TiRhIn2 (I4/mmm) | ML-r2SCAN | ρλ product along the best axis 16.2 ×10⁻¹⁶ Ω m²
MgBr2(0001)/PbZr3O7(001) (P2_1/m) | ML-r2SCAN+rVV10 | shortest film–substrate distance 3.15 Å
orthorhombic La3Cu3Ag8 (Immm, No. 71) | ML-r2SCAN | interband part of Im ε(ω) at a photon energy of 1.5 eV 21.2
monoclinic AgNi3Fe2O4(BO3)2 (P2/m, No. 10) | ML-r2SCAN+U | splitting between the lowest CB and the next like-spin CB 0.05 eV